1. MgSiO3 [Pbca], Br on O's site: ML-hybrid DFT (HSE06) (remark: further charges may be stable) transition level above valence band (0/-1) 5.80 eV